Estimated by a model fitted to DFT

Hf0.5Zr0.5O2 in hafnia's polar orthorhombic form, with Hf and Zr in alternate (001) planes, Li-on-Zr substitution and Y on the Zr sublattice side by side by estimated HSE06 (remark: shallow levels aren't counted) -> position of the -1/-2 level above the VBM 1.44 eV
cubic In2O3, B on In's site next to N on O's site by ML-HSE06 (remark: shallow levels aren't counted) -> thermodynamic 0/-1 level above the valence band 2.22 eV
α-quartz SiO2, K_Si-V_O complex by ML-HSE06 (remark: shallow levels aren't counted) -> +1/-1 thermodynamic level (from VBM) 2.89 eV
4H-SiC (P63mc), In_Si-Mg_Si complex by ML-HSE06 (remark: shallow levels aren't counted) -> transition level for -1/-2 relative to the VBM 1.08 eV
monoclinic HfO2, Mn on Hf's site next to Ti on Hf's site by surrogate HSE06 (remark: shallow levels aren't counted) -> thermodynamic -1/-2 level above the valence band 2.78 eV
β-Si3N4 (P63/m), Zn on Si's site next to a vacancy of N by estimated HSE06 (remark: shallow levels aren't counted) -> thermodynamic +2/+1 level above the valence band 0.05 eV
monoclinic ZrO2, nearest-neighbor pair of calcium at a zirconium site and beryllium substituting for zirconium by ML-estimated HSE06 (remark: shallow levels aren't counted) -> -2/-4 charge-state transition energy above the VBM 2.2 eV
rutile SnO2, vacant O site beside As at an O site by ML-HSE06 (remark: shallow levels aren't counted) -> energy of the +2/+1 transition above the valence band top 1.31 eV
zircon, ZrSiO4, Sn on Si's site next to W on Si's site by surrogate HSE06 (remark: shallow levels aren't counted) -> +1/0 level relative to the VBM 4.17 eV
wurtzite AlN (P63mc), complex of substitutional C on the N sublattice and a N interstitial by estimated HSE06 (remark: shallow levels aren't counted) -> 0/-1 level, VBM-referenced 3.58 eV
β-Ga2O3, Mo on Ga's site next to Zn on Ga's site by ML-HSE06 (remark: shallow levels aren't counted) -> transition level above valence band (+2/+1) 1.75 eV
tetragonal SrTiO3, nearest-neighbour pair of substitutional Ba on the Ti site and one Ta atom in place of a host Ti atom by ML-predicted HSE06 (remark: shallow levels aren't counted) -> ε(+1/-1) above the valence band maximum 1.33 eV
θ-Al2O3, nearest-neighbour pair of Cu on the Al sublattice and Cu substituting for Al by estimated HSE06 (remark: shallow levels aren't counted) -> transition level above valence band (-3/-4) 4.8 eV
C (Fd-3m), B_C-V_C complex by ML-HSE06 (remark: shallow levels aren't counted) -> position of the -1/-2 level above the VBM 3.28 eV
rutile GeO2 (P42/mnm), F_i interstitial beside S on the O site by ML-estimated HSE06 (remark: shallow levels aren't counted) -> ε(+5/+3) referenced to the valence band edge 0.34 eV
wurtzite GaN, Fe_Ga-Ga_i pair by surrogate HSE06 (remark: shallow levels aren't counted) -> +2/0 thermodynamic level (from VBM) 2.62 eV
wurtzite ZnO (P63mc), Ca on Zn's site next to Cu on Zn's site by ML-HSE06 (remark: shallow levels aren't counted) -> +1/0 thermodynamic level (from VBM) 0.2 eV